Estimated by a model fitted to DFT

Within estimated r²SCAN+rVV10, a film of tetragonal ZnSnAs₂(110) on rhombohedral CuAlO₂(011̄2) is found to have a work of separation of 0.69 J/m².
Within estimated r²SCAN+rVV10, Fm-3m Ir(100) on P4/nmm ZrSiSe(001) is found to have a work of separation of 1.85 J/m².
Within estimated r²SCAN+rVV10, a film of tetragonal HfH₂(101) on rock-salt HgPo(110) is found to have a work of separation of 1.68 J/m².
Within estimated r²SCAN+rVV10, a film of tetragonal Ta₂Si(211) on hexagonal Ti₂GaC(0001) is found to have a work of separation of 4.52 J/m².
Within estimated r²SCAN+rVV10, a film of tetragonal HgI₂(001) on tetragonal Sr₄As₂O(001) is found to have a work of separation of 0.67 J/m².
Im-3m Nb(110) on C2/m Ca3V2O8(100) was studied in estimated r²SCAN+rVV10 (remark: this method failed a lab check: work of separation), where its work of separation equals 1.68 J/m².
Fm-3m Cu(110) on P42/mnm MnO2(110) was studied in estimated r²SCAN+rVV10 (remark: this method failed a lab check: work of separation), where its work of separation equals 1.99 J/m².
Within estimated r²SCAN+rVV10, a film of cubic SrO(100) on tetragonal BaCu₂O₂(001) is found to have a work of separation of 0.99 J/m².
Pm-3m Fe4N(111) on Fd-3m Pd13Te3(111) was studied in estimated r²SCAN+rVV10, where its work of separation equals 3.5 J/m².
Within estimated r²SCAN+rVV10, a film of hexagonal NiSb(101̄1) on hexagonal MoS₂(0001) (remark: this method failed a lab check: work of separation) is found to have a work of separation of 1.01 J/m².
a film of hexagonal Zr(0001) on tetragonal ZnCN₂(110) was studied in estimated r²SCAN+rVV10 (remark: this method failed a lab check: work of separation), where its work of separation equals 2.35 J/m².
I-4 Ni3P(100) on P42/mnm GeO2(100) was studied in estimated r²SCAN+rVV10 (remark: this method failed a lab check: work of separation), where its work of separation equals 1.48 J/m².
a film of fcc Co(111) on hexagonal BeO(101̄0) was studied in estimated r²SCAN+rVV10 (remark: this method failed a lab check: work of separation), where its work of separation equals 0.98 J/m².
a film of hexagonal Cr₂AlC(0001) on hexagonal YB₂(112̄0) was studied in estimated r²SCAN+rVV10, where its work of separation equals 3.73 J/m².
Within estimated r²SCAN+rVV10, a film of hexagonal MnSb(101̄0) on α-ZnAl₂S₄(110) (remark: this method failed a lab check: work of separation) is found to have a work of separation of 0.73 J/m².
a film of pyrite-type PdAs₂(110) on trigonal Sc₂C(0001) was studied in estimated r²SCAN+rVV10, where its work of separation equals 2.96 J/m².